Neural-network predictions for materials that may not exist (not first-principles results).

Crystal; Space group; Functional; Elastic constant C33 [GPa]
Zr3RhPt2Zn3; P-62m; ML-DFT (r2SCAN); 178
CaAg2Au; Cmcm, orthorhombic; ML-DFT (r2SCAN); 101
Cu2ZnS3; F222, orthorhombic; ML-DFT (r2SCAN); 107
Zr6NaBi2; P-62m; ML-DFT (r2SCAN); 116